ML-DFT (r2SCAN) predicts that the As3 K1 O5 (20-1) surface (space group C2/m) has a mean in-plane tensile surface stress of -0.02 N/m. ML-DFT (r2SCAN) predicts that La3 Mg1 S7 Sc1 (space group P6_3) has a k²_max (thickness-shear mode) of 11.8 %. ML-r2SCAN+rVV10 gives the AlN (11−20) (wurtzite structure)–Ag (111) interface (remark: this method failed a lab check) a work of adhesion W_ad (at most 2γ_metal) of 1.24 J/m^2. ML-r2SCAN+U predicts that Cr1 Mg30 Ni1 O32 (space group P4/mmm) has an E(next same-spin CB) − E(lowest CB) of 0.10 eV.